Every entry in this file is a machine-learned estimate of what the listed functional would return, not a calculated or measured result. Some random noise has been added.

Note on Hf on Si's site next to interstitial Mn in diamond cubic Si (Fd-3m): E$_{b}$ (positive = bound) for neutral pair from neutral constituents with estimated HSE06 is 1.1 eV.
According to estimated HSE06, the binding energy (positive if they attract) (between neutral defects) for a S interstitial neighboring a substitutional Fe atom in elemental silicon equals 1.6 eV.
Modelling the vacancy-dopant cluster SeGeV in Si (remark: all defects neutral) with estimated HSE06, one finds that the total vacancy-dopant binding energy is 3.2 eV.
Density functional theory with estimated HSE06 puts the binding energy of the added interstitial for the titanium interstitial attached to the vacancy-centred Be4V cluster in diamond-cubic Ge (Fd-3m) (remark: all defects neutral) at 2.6 eV.
Based on estimated HSE06, the interstitial trapping energy for one carbon atom in an interstitial position attached to a vacancy whose nearest neighbours include three P in diamond cubic Si (Fd-3m) (remark: all defects neutral) is estimated at 2.2 eV.
For an Y–W defect pair (Y_Si–W_i) in diamond cubic Si (Fd-3m, No. 227), we find the estimated HSE06 pairing energy for neutral defects (energy cost of separating the pair) to be 2.36 eV.
